## KLiBr2 in Fd-3m
ML-r²SCAN+rVV10 shifted to the HSE06 gap results
long-wavelength limit of the optical refractive index n∞: 1.69

## CaRhF6 in R-3
ML-r²SCAN shifted to the HSE06 gap results
long-wavelength limit of the optical refractive index n∞: 1.63

## HgLaKS3 in Cmcm
ML-r²SCAN+rVV10 shifted to the HSE06 gap results
long-wavelength limit of the optical refractive index n∞: 2.28

## CrSbTe3 in Pnma
ML-r²SCAN+rVV10 shifted to the HSE06 gap results
long-wavelength limit of the optical refractive index n∞: 4.16